ML-DFT-r2SCAN predicts that PtBi on GaSb(001) has a specific interfacial energy of 0.31 J/m^2.
ML-DFT-r2SCAN predicts that YH2 in contact with AlN(10-10) has a specific interfacial energy of 1.65 J/m^2.
ML-DFT-r2SCAN gives NiSi2 in contact with O-terminated diamond(111) a specific interfacial energy of -5.14 J/m^2.
ML-DFT-r2SCAN predicts that AuSn on Ge(110) has a specific interfacial energy of 0.63 J/m^2.
ML-DFT-r2SCAN predicts that HfSi2 in contact with AlGaN2(000-1) has a specific interfacial energy of 0.23 J/m^2.
ML-DFT-r2SCAN gives MgEr in contact with Si(100), with Bi segregated at the interface a specific interfacial energy of -0.46 J/m^2.
ML-DFT-r2SCAN gives ZrCr2 in contact with 4H-SiC(0001) a specific interfacial energy of 0.46 J/m^2.
ML-DFT-r2SCAN gives Mo8P5 in contact with InAlAs2(001) a specific interfacial energy of 1.18 J/m^2.
ML-DFT-r2SCAN predicts that RuSb in contact with 3C-SiC(100) has a specific interfacial energy of 1.36 J/m^2.
ML-DFT-r2SCAN predicts that VSn2 in contact with InAlAs2(001) has a specific interfacial energy of 0.72 J/m^2.
ML-DFT-r2SCAN predicts that NbIr on AlGaN2(000-1) has a specific interfacial energy of 0.94 J/m^2.
ML-DFT-r2SCAN predicts that Ti3Pd5 on BAs(001) has a specific interfacial energy of 0.57 J/m^2.
ML-DFT-r2SCAN gives Hf5Si3 in contact with Si(111), with P segregated at the interface a specific interfacial energy of 0.65 J/m^2.
ML-DFT-r2SCAN predicts that YC2 on c-BN(001) has a specific interfacial energy of 3.11 J/m^2.
ML-DFT-r2SCAN gives LaOs2 in contact with Si(100), with Se segregated at the interface a specific interfacial energy of -0.92 J/m^2.
ML-DFT-r2SCAN gives Y5Si3 on CdTe(001) a specific interfacial energy of -0.76 J/m^2.